Learned estimates of DFT results for possibly hypothetical materials (not simulated directly)

With ML-r2SCAN, we obtain for monoclinic BiSn4Ga12In3Ti20 (C2/m, monoclinic) an absorption cross section per particle volume (C_abs/V) for a small sphere immersed in water, 400 to 700 nm of 13.7 μm²/μm³. With ML-r2SCAN, we obtain for tetragonal CuIrTa2 (I4/mmm, tetragonal) an ε″ (interband, 3 eV) of 15.4.